At the ML-r²SCAN+rVV10 with HSE06 band edges level, a Be-for-Ga substitution in chalcopyrite silver gallium telluride (remark: further charges may be stable) shows a (0/-1) charge transition level above the VBM of 0.02 eV.
According to ML-HSE06, Ni on Ta's site in NaTaF6 (R-3) (remark: further charges may be stable) has a (0/-1) charge transition level above the VBM of 3.04 eV.